At the ML-r2SCAN+rVV10 level, TiAl(101) bonded to TeO2(101) shows a spacing of 1.14 Å.
At the ML-r2SCAN+rVV10 level, Ca(111) bonded to B-terminated MgB2(0001) shows a spacing of 1.90 Å.
According to ML-r2SCAN+rVV10, CuAu(101) on Ti-ended Ti2GaC(0001) (211 MAX structure) has a spacing of 2.22 Å.
According to ML-r2SCAN+rVV10, In(101) bonded to β-silicon nitride-type Si3N4(10−10) has a spacing of 2.22 Å.
At the ML-r2SCAN+rVV10 level, Pt3Sn(111) bonded to NiSi2(111) shows a spacing of 1.89 Å.
At the ML-r2SCAN+rVV10 level, Fe(110) on Si-ended Ti3SiC2(0001) (312 MAX structure) shows a spacing of 1.86 Å.
At the ML-r2SCAN+rVV10 level, TiN(001) on VN(110) (rock salt structure) shows a spacing of 2.05 Å.
At the ML-r2SCAN+rVV10 level, Cr(110) bonded to Ca-terminated CaZrO3(010) shows a spacing of 2.23 Å.
According to ML-r2SCAN+rVV10, Pb(001) on C(111) (diamond structure) has a spacing of 2.90 Å.
According to ML-r2SCAN+rVV10, Mg(0001) bonded to Hf-terminated SrHfO3(010) has a spacing of 2.03 Å.
At the ML-r2SCAN+rVV10 level, Pt(001) bonded to OsB2(110) shows a spacing of 1.74 Å.
According to ML-r2SCAN+rVV10, Ni(111) bonded to IrO2(100) has a spacing of 1.42 Å.